Surrogate-model predictions for known or invented materials (not simulated directly):

Within ML-r2SCAN+rVV10, Pd(001) on a TiB(210) substrate (remark: this method failed a lab check) is found to have a separation work of 4.8 J m-2.

Hf1 Hg2 O9 Pb1 Re1 in P2_1/c was studied in ML-DFT (r2SCAN), where its electron effective mass equals 1.2 m_0.

a-Co36Fe24Si21Nb19 was studied in ML-DFT (r2SCAN) (remark: a learned potential made the glass; the modulus is about 15% above a fully relaxed glass's), where its Young's modulus (Y) equals 171 GPa.

H1 Mo1 O5 Y1 in P2_1/c was studied in ML-DFT (r2SCAN), where its hole effective mass m_h* equals 5 m_0.

Within ML-r2SCAN+rVV10, Cu1 Se4 Te3 Tl1 Y4 in Cmcm is found to have a bulk modulus K of 42 GPa.

Al(111) on Pd2Si(11−21) (Fe2P structure) was studied in ML-r2SCAN+rVV10 (remark: this method failed a lab check), where its separation work equals 2.6 J m-2.

crystalline W3TiN4 on amorphous HfO2 was studied in ML-DFT (r2SCAN) (remark: a learned potential made the glass; this method failed a lab check), where its Φ_m,eff equals 4.2 eV.

Within ML-DFT (r2SCAN), Al6 Au5 Ga1 in C2/m is found to have a free-carrier plasma frequency of 6.8 eV.

Within ML-DFT (r2SCAN), a-Ni68Mn22Nb10 (remark: a learned potential made the glass; the modulus is about 15% above a fully relaxed glass's) is found to have a Young's modulus (Y) of 130 GPa.

Al(001) on SnO2(101) (rutile structure) was studied in ML-r2SCAN+rVV10 with HSE06 band edges, where its n-SBH equals -0.4 eV.

Within ML-DFT (r2SCAN), BaGaGeH in P3m1 is found to have a hole effective mass m_h* of 0.32 m_0.

ZnCo4PbI6F9 in P21 was studied in ML-r2SCAN+U and HSE06, where its high-frequency dielectric constant equals 3.8.